Machine-learning estimates, not calculations

Crystal; Symmetry; Case; Functional; Remark; Result
α-Al2O3; R-3c; K substituting for Al next to a S_O substitution; ML-HSE06; shallow levels aren't counted; CBM-referenced depth of ε(+3/+2) 6.98 eV
bixbyite In2O3; -; nearest-neighbor pair of a N interstitial and a C interstitial; surrogate HSE06; shallow levels aren't counted; +3/+1 thermodynamic level below the CBM 0.8 eV